# Predictions of a model fitted to DFT for real and hypothetical materials (not calculations)

Zn$_3$Au$_2$Ni (P4/mmm); ML-DFT (r2SCAN); formation energy -0.2 eV per atom
BP4Te3Br3 (P21/m); ML-hybrid DFT (HSE06); predicted VBM–CBM gap 2.1 eV